Every entry in this file is a machine-learned estimate of what the listed functional would return, not a calculated or measured result. Some random noise has been added.

In the case of the Bi(0001)/rock salt-type VC(001) junction incorporating 1.1e15 atoms/cm² of H (remark: this method has passed no lab check, and failed one on pairs that react), the relaxed interfacial work of separation from ML-r2SCAN+rVV10 is about 0.34 J/m².
Here the relaxed interfacial work of separation for Cr(110) bonded to MgO(001) (rock salt structure) with 8.8 atoms of O per square nanometre in between (remark: not checked against measurements) is given by ML-r2SCAN as 0.6 J/m2.
The table lists the ML-r2SCAN relaxed work of adhesion for an overlayer of Au(001) on VB(111) (CrB structure) with N at a dose of 7.6e14 cm^-2 at the buried interface (remark: not checked against measurements) as 0.6 J/m².
Applied to the Au(001)/MoB2(10-14) (rhombohedral MoB2 structure) interface after the addition of a sheet density of 1.3e15 H atoms per cm² (remark: this method has passed no lab check, and failed one on pairs that react), ML-r2SCAN+rVV10 gives the relaxed adhesion energy (work per area to split the interface, minimized over which surface keeps the impurity) as about 1.05 J/m².
Here the interfacial work of separation (both surfaces relaxed, impurity retained by the one that binds it more strongly) for Cr(110) in contact with VC(001) (rock salt structure) across an interface containing 2/3 ML of S (remark: not checked against measurements) is given by ML-r2SCAN as 0.3 J/m².
Our ML-r2SCAN estimate of the relaxed work of separation (cost per unit area of detaching the film, with the impurity on the more favourable face) for CuPd(110) on HfO2(101) (tetragonal zirconia structure) with 5.6 atoms/nm² of C trapped beneath the film (remark: not checked against measurements) is 0.5 J/m².
In this work, the relaxed work of separation for the interface between Cu(111) and zircon-type HfSiO4(100) containing Ti impurities at 6.4e14 cm⁻² (remark: not checked against measurements) at the ML-r2SCAN level is about 1.3 J/m2.
Evaluating the work of separation after relaxation for the interface between Ag(111) and LaInO3(010) (orthorhombic perovskite structure) containing N at a dose of 7.9e14 cm^-2 (remark: not checked against measurements) with ML-r2SCAN gives about 0.4 J/m².
In the case of V(110) bonded to fluorite-type PbF2(111) with F at 11.1 atoms per nm² in between (remark: this method failed a lab check: a work of adhesion's change between two substrates), the film-substrate work of separation (including relaxation, with the impurity remaining on the surface where it is more stable) from ML-r2SCAN+rVV10 is 0.8 J/m2.
Going by ML-r2SCAN+rVV10, the relaxed separation work (lower of the values for leaving the impurity on the film or on the substrate) for an overlayer of Cu(111) on lithium metasilicate-type Li2SiO3(100) with 1.1e15 atoms/cm² of F at the buried interface (remark: this method failed a lab check: a work of adhesion's change between two substrates) should be 0.6 J/m².
